A fitted model's guesses for known or invented materials (not calculations):

Calculations on the (001) surface of GaGe (space group #2) with ML-RPBE yield a DFT-RPBE adsorption energy E_ads of Cl of -0.54 eV. Calculations on the (101̄1) surface of In₈Sn₈Pd₁₅ (space group #157) with an ML model of the study of adsorption in HSE06+D4 (starting from r2SCAN's structures) yield an E_ads of OH (HSE06+D4) of -0.08 eV. With ML-r²SCAN, we obtain for the (101̄0) surface of ScZr₄N₃ (space group #194) a r²SCAN ΔE_ads(F) of -3.29 eV. Calculations on the (321) surface of Ni5B3 (space group I4/mcm) with ML-RPBE yield a DFT-RPBE adsorption energy E_ads of Cl of -1.02 eV. With an ML model of the study of adsorption in HSE06+D4 (starting from r2SCAN's structures), we obtain for the (201) surface of PdCu₅Si (space group #123) an adsorption energy ΔE_O calculated with HSE06+D4 of -0.08 eV. With ML-BEEF-vdW, on RPBE's structures, we obtain for the (211) surface of Cr₂Au (space group #140) a N adsorption energy (BEEF-vdW) of -1.18 eV. Calculations on the (001) surface of Pd₅SrP (space group #123) with ML-r²SCAN yield a r²SCAN ΔE_ads(H) of -0.68 eV. Calculations on the (112) surface of Ba2Sr2Bi7Pd9 (space group Cmm2) with an ML model of the study of adsorption in HSE06 (starting from r2SCAN's structures) yield a hybrid-DFT (HSE06) adsorption energy for *N of 1.43 eV. Calculations on the (112̄8) surface of BeZr₃N₂ (space group #194) with ML-r²SCAN yield a r²SCAN ΔE_ads(F) of -3.02 eV. Calculations on the (110) surface of CoPd₃Au (space group #8) with ML-r²SCAN yield a r²SCAN ΔE_ads(C) of 2.52 eV. With an ML model of the study of adsorption in HSE06 (starting from r2SCAN's structures), we obtain for the (101̄2) surface of Y₄ReGeN₆ (space group #162) a hybrid-DFT (HSE06) adsorption energy for *H of -1.09 eV. With ML-r²SCAN, we obtain for the (112) surface of BiGa₃ (space group #139) a r²SCAN ΔE_ads(O) of 0.02 eV. Calculations on the (120) surface of Cd5Te4Se (space group I-4) with ML-BEEF-vdW, on RPBE's structures yield an OOH adsorption energy (BEEF-vdW) of 4.24 eV. With an ML model of the study of adsorption in HSE06+D4 (starting from r2SCAN's structures), we obtain for the (110) surface of CaAg₂Au (space group #139) an adsorption energy ΔE_H calculated with HSE06+D4 of -0.18 eV. With an ML model of the study of adsorption in HSE06 (starting from r2SCAN's structures), we obtain for the (210) surface of MgSiTe₄Ir₃ (space group #62) a hybrid-DFT (HSE06) adsorption energy for *C of 3.17 eV. Calculations on the (101) surface of Ag₂RhIn (space group #123) with an ML model of the study of adsorption in HSE06 (starting from r2SCAN's structures) yield a hybrid-DFT (HSE06) adsorption energy for *O of 1.32 eV.